Within ML-r2SCAN+rVV10, SnZn<sub>3</sub>Cs<sub>2</sub>P<sub>4</sub> in P-1, No. 2 is found to have a heat of formation of -0.43 eV/atom.